The (101̄1) face of Ta₂LaAl₃ (No. 194) was studied in ML-r²SCAN, where its work function equals 3.6 eV. amorphous Si45B37Al18 oxynitride with 50% N was studied in ML-r²SCAN+rVV10 (remark: a learned potential made the glass), where its formation energy equals -1.9 eV/atom. CoAl(110) on SiO2(101) (α-cristobalite structure) was studied in ML-r²SCAN+rVV10 with HSE06 band edges, where its electron barrier equals 3.9 eV. Within ML-r²SCAN+rVV10, BC₃₅N₂ (No. 8) is found to have a formation energy of 0.0 eV per atom. Within ML-G0W0 with spin-orbit coupling, Mg6Bi3Sb (Amm2) is found to have a predicted band gap of 0.6 eV. Within ML-r²SCAN, ordered Ba₀.₅Ca₀.₅Si₂P₂O₂ (No. 36) is found to have a mean electron effective mass of 0.6 electron masses. Within ML-r²SCAN, Ir₆Ge₂B (No. 189) is found to have a shear modulus of 80 GPa. amorphous Ga₀.₃₅S₀.₃Se₀.₂₃Si₀.₁₂ was studied in ML-r²SCAN+rVV10 (remark: a learned potential made the glass), where its Young's modulus equals 43 GPa. Sb₃Ru/zirconia was studied in ML-r²SCAN (remark: a learned potential made the glass), where its unrelaxed work of separation equals 0.2 J/m². Within ML-r²SCAN, YCu₂ScO₄ (No. 164) is found to have an electronic permittivity of 5.0. rhombohedral titanium(III) oxide (011̄2) on top of cubic potassium selenide (111) was studied in ML-r²SCAN+rVV10 with HSE06 band edges (remark: this method failed a lab check), where its electron barrier equals 0.2 eV. Within ML-r²SCAN, Ag3Zn on amorphous ZrO2 (remark: a learned potential made the glass) is found to have a unrelaxed work of separation of 0.7 J/m². The (001) face of Sr₅La₆Mg₆Rh₄ (No. 62) was studied in ML-r²SCAN, where its work function equals 2.6 eV. Sc2MgGa (P4/mmm) was studied in ML-r²SCAN, where its plasma frequency equals 3.1 eV. CaCd2Si3O9 (Cm) was studied in ML-r²SCAN (remark: without LO-TO splitting), where its highest zone-center phonon frequency equals 1080 cm⁻¹. Within an ML model of the study of a defect (r²SCAN+rVV10, against HSE06's band edges), an Ag dopant on a Sn site in tritin tetraoxide (No. 14) (remark: further charges may be stable) is found to have a defect's formation energy in mid-gap, under the growth that favours it of 1.9 eV. The (110) surface of MgCoGe2O6 (C2/c) was studied in ML-r²SCAN+U, where its surface energy equals 0.9 J/m². Co₃Ge (No. 59) was studied in ML-r²SCAN, quasi-harmonic to first order, where its mean linear thermal expansion at 300 K by r2SCAN equals 15 10⁻⁶/K. The (001) face of V₂SnO₅ (No. 70) (from the bulk band edges) was studied in ML-r²SCAN+U, where its ionization potential equals 5.1 eV. Within ML-GGA-PBEsol, MgPd5Ga2 (I4/mmm) is found to have a resistivity at 300 K of 9 μΩ cm. the Y₀.₆B₀.₄O₁.₂₉N₀.₁₄/gallium nitride heterojunction was studied in ML-r²SCAN with hybrid band edges (remark: a learned potential made the glass; this method failed a lab check), where its electron barrier equals 2.2 eV. KTlBr4 (Pnna) (at 300 K) was studied in ML-r²SCAN+rVV10, where its isotopically pure lattice thermal conductivity equals 0.28 W/(m K). Within ML-r²SCAN+rVV10 with HSE06 band edges, the rhodium(001)/orthorhombic perovskite-type strontium stannate (001) interface is found to have an electron barrier of 0.6 eV. Within ML-DD-RSH-CAM, a Zn-site vacancy in ordered Mg₀.₂₅Cd₀.₅Zn₀.₂₅Te (No. 82) (remark: further charges may be stable) is found to have a transition level above valence band (0/-1) of 0.7 eV. the ZnₓCd₁₋ₓSe (x = 0.125)/Zn₀.₁₈₇₅Cd₀.₈₁₂₅Se₀.₃₇₅Te₀.₆₂₅ heterojunction, coherently strained to (001)-oriented InP was studied in ML-HSE06+SOC (remark: this method failed a lab check), where its hole barrier from the first layer into the second equals -0.8 eV. Within ML-r²SCAN, the (100) face of La₅Pt₂Au₂ (No. 64) is found to have a surface energy of 0.8 J/m². amorphous Sc58Sr22Ga20 oxide was studied in ML-r²SCAN+rVV10 (remark: a learned potential made the glass), where its density equals 4.2 g/cm³. Within ML-r²SCAN+rVV10, GaAs₂Se₄ (No. 166) is found to have a bulk modulus of 42 GPa. amorphous Si₀.₆₈Zr₀.₂₁Nb₀.₁₁O₂.₀₆ was studied in ML-r²SCAN with HSE06's shift (remark: a learned potential made the glass; this method failed a lab check), where its predicted Tauc gap equals 5.0 eV. Sb₂ZnRhO₄ (No. 10) was studied in ML-r²SCAN+U, where its predicted band gap equals 0.0 eV. In0.3125Ga0.6875As0.8125P0.1875/InP on In0.625Al0.375As(001) was studied in ML-HSE06+SOC (remark: this method failed a lab check), where its electron barrier from the first layer into the second equals 0.2 eV. Ra3Nb2S7 (I4/mmm) was studied in ML-r²SCAN+rVV10, where its predicted band gap equals 0.0 eV.